A fitted model's guesses for known or invented materials (not first-principles results)

We ran ML-r²SCAN and r²SCAN+rVV10 on ordered Mg0.5Zn0.5S0.5Se0.5 (space group #160) and found that its highest longitudinal-optic (LO) polar mode frequency is 386 cm^-1.